Neural-network predictions for materials that may not exist (not calculations):

At the ML-r2SCAN+U level, Co2O6Sr3 in #15 (remark: without LO-TO splitting) shows a top zone-centre optical mode of 618 cm-1. According to ML-r2SCAN+rVV10, BiSr3 in #225 (remark: without LO-TO splitting) has a top zone-centre optical mode of 111 cm-1. According to ML-r2SCAN meta-GGA, LaPd2Si in #166 (remark: without LO-TO splitting) has a top zone-centre optical mode of 299 cm-1. According to ML-r2SCAN+U+rVV10, Cl24Ni4SnZr3 in #1 (remark: without LO-TO splitting) has a top zone-centre optical mode of 376 cm-1. At the ML-r2SCAN meta-GGA level, Li9Np3Ga6N14 in P6322 (remark: without LO-TO splitting) shows a top zone-centre optical mode of 745 cm-1. At the ML-r2SCAN+U level, As6Co3Cr4O24 in #2 (remark: without LO-TO splitting) shows a top zone-centre optical mode of 926 cm-1. At the ML-r2SCAN meta-GGA level, As2Hf2O9 in #64 (remark: without LO-TO splitting) shows a top zone-centre optical mode of 1033 cm-1. According to ML-r2SCAN meta-GGA, AsK3O8SbY in #59 (remark: without LO-TO splitting) has a top zone-centre optical mode of 834 cm-1. According to ML-HSE06 hybrid DFT, H2NaO8P2Sc in #9 (remark: without LO-TO splitting) has a top zone-centre optical mode of 3433 cm-1. At the ML-r2SCAN+rVV10 level, VTe2WS2 in Pcca (remark: without LO-TO splitting) shows a top zone-centre optical mode of 407 cm-1. According to ML-r2SCAN meta-GGA, Ca12O40Pb5Sr18 in #59 (remark: without LO-TO splitting) has a top zone-centre optical mode of 570 cm-1. At the ML-r2SCAN meta-GGA level, Al2O7P2 in #14 (remark: without LO-TO splitting) shows a top zone-centre optical mode of 1249 cm-1.